Estimated by a model fitted to DFT

formula & functional & remark & separation work [J m-2] \\
\hline
rhombohedral InSe(0001) with an orthorhombic ZrPtGe(101) overlayer & ML-estimated r²SCAN+rVV10 & this method failed a lab check: work of separation & 0.85 \\
Pnma Ir3Si4(100) on I-42d MgGeAs2(100) & ML-estimated r²SCAN+rVV10 & this method failed a lab check: work of separation & 2.13 \\
I4/mmm Pt2Si(112) on Cmc21 HfGeTe4(010) & ML-estimated r²SCAN+rVV10 & this method failed a lab check: work of separation & 0.85 \\
tetragonal AgGaSe$_2$(101) with an orthorhombic Pd$_3$S(110) overlayer & ML-estimated r²SCAN+rVV10 & this method failed a lab check: work of separation & 1.53 \\
rhombohedral KDyS$_2$(10$\bar{1}$4) with a tetragonal CuAl$_2$(101) overlayer & ML-estimated r²SCAN+rVV10 & this method failed a lab check: work of separation & 0.9 \\
rhombohedral Ba$_2$NF(10$\bar{1}$4) with a cubic BaTe(100) overlayer & ML-estimated r²SCAN+rVV10 & - & 0.49 \\
loellingite FeAs$_2$(010) with an orthorhombic CoB(001) overlayer & ML-estimated r²SCAN+rVV10 & this method failed a lab check: work of separation & 2.71 \\
rhombohedral NdAlO$_3$(10$\bar{1}$4) with a tetragonal TiAl$_3$(112) overlayer & ML-estimated r²SCAN+rVV10 & this method failed a lab check: work of separation & 1.49 \\
P4132 Nb3Al2C(110) on P-62m Pt2Ge(10-11) & ML-estimated r²SCAN+rVV10 & - & 4.1 \\
cubic YP(100) with a hexagonal Pt$_2$Si$_3$(10$\bar{1}$0) overlayer & ML-estimated r²SCAN+rVV10 & - & 1.42 \\
trigonal MgI$_2$(0001) with a cubic CdSe(111)A overlayer & ML-estimated r²SCAN+rVV10 & - & 0.23 \\
cubic ScNiSb(110) with a cubic RbCl(100) overlayer & ML-estimated r²SCAN+rVV10 & - & 0.49 \\